Values estimated by a neural network for possibly hypothetical materials:

ML-r²SCAN+rVV10 run on CaO(100) [Fm-3m]/InGaP2(100) [P-4m2] [zincblende (110)] interface (remark: this method failed a lab check) finished: work of separation = 0.57 J/m²